| Formula | Space group | System | Method | Remark | Ionization potential [eV] |
|---|---|---|---|---|---|
| monoclinic LiSeO₃Cl(3 1 0) surface | C2/m | - | ML-r²SCAN | - | 8.12 |
| tetragonal DyOF (dysprosium oxyfluoride) | P4/nmm | (1 0 1) face | ML-r²SCAN | 4f levels left out | 6.38 |
| rhombohedral TlAl(BO₃)₂(21-34) surface | R-3 | - | ML-r²SCAN | - | 7.19 |
| orthorhombic Cs₃In₄Au₃Br₁₂O₄₂(0 1 0) surface | Pmna | - | ML-r²SCAN | - | 6.84 |